{"formula": "Ac2W2O7", "sg": "#88", "xc": "ML-HSE06", "high-frequency dielectric constant": 5.92}
{"formula": "Cd3Bi2PtCS6", "sg": "#2", "xc": "ML-r²SCAN", "electronic dielectric permittivity ε_el (r2SCAN meta-GGA)": 9.4}
{"formula": "PdCuO3", "sg": "Pca21", "xc": "ML-r²SCAN", "electronic dielectric permittivity ε_el (r2SCAN meta-GGA)": 14.2}
{"formula": "CdZn4Se4S", "sg": "#44", "xc": "ML-r²SCAN", "electronic dielectric permittivity ε_el (r2SCAN meta-GGA)": 6.22}
{"formula": "Ca2AlN2Cl", "sg": "#62", "xc": "ML-r²SCAN", "electronic dielectric permittivity ε_el (r2SCAN meta-GGA)": 4.31}
{"formula": "HgGa2Te4", "sg": "#227", "xc": "ML-r²SCAN", "high-frequency dielectric constant": 15.3}
{"formula": "Ba3Fe2O6", "sg": "#148", "xc": "ML-r2SCAN+U and HSE06", "high-frequency dielectric constant": 4.03}
{"formula": "SrPdP2O7", "sg": "#74", "xc": "ML-r²SCAN", "high-frequency dielectric constant": 3.26}